Learned estimates of DFT results for real and hypothetical materials (not calculations)

With ML-HSE06 with spin–orbit coupling, we obtain for the In0.0625Al0.9375As0.3125P0.6875/GaAs interface, (110) orientation, at the in-plane lattice constant of Ge (remark: this method failed a lab check) a valence-band edge of In0.0625Al0.9375As0.3125P0.6875 above that of GaAs of -0.78 eV.

Calculations on the BaZrO3(100) (Pm-3m)/SbI3(0001) (R-3) interface with ML-r2SCAN+rVV10 with HSE06 band edges yield a valence-band edge of BaZrO3 above that of SbI3 of 0.18 eV.

Calculations on crystalline W3Pt/amorphous HfSiO4 with ML-DFT-r2SCAN (remark: a learned potential made the glass) yield a work of separation W_sep without relaxation of 1.87 J/m^2.

With ML-r2SCAN+rVV10, we obtain for BaSnO3(100) (Pm-3m) covered by YN(100) (Fm-3m) (remark: this method failed a lab check) a W_sep of 1.72 J/m^2.

Calculations on the AlGa3N4(010) (Cm) [wurtzite (11-20)]/Y2SiO5(10-1) (C2/c) interface with ML-r2SCAN+rVV10 with HSE06 band edges yield a valence-band edge of AlGa3N4 above that of Y2SiO5 of 1.70 eV.

With ML-DFT-r2SCAN, we obtain for Ba2Mg14Ti7O31 (P42/mnm) a compression modulus of 155 GPa.

Calculations on Mg5Ga6O14 (Cmc21) with ML-r2SCAN+rVV10, averaged at 300 K yield an average effective mass of holes of 7.9 m_0.

With ML-DFT-r2SCAN, we obtain for LaZnBi2 (P4/nmm) a plasma frequency of 4.55 eV.

Calculations on a neutral O vacancy in CrNbO4 (C2/c) (O-rich) with ML-DFT (LDA) yield a formation enthalpy of 4.99 eV.

Calculations on Ti6Sn4W3MoO32 (P1) with ML-DFT-r2SCAN yield a r2SCAN high-frequency relative permittivity of 5.10.

Calculations on amorphous Sn56W29Ti15 oxide with ML-DFT-r2SCAN (remark: a learned potential made the glass) yield a static dielectric constant of 14.4.

Calculations on Hf15SiO32(111) surface (Im-3m) (from the bulk band edges) with ML-DFT-HSE06 yield an IP of 7.59 eV.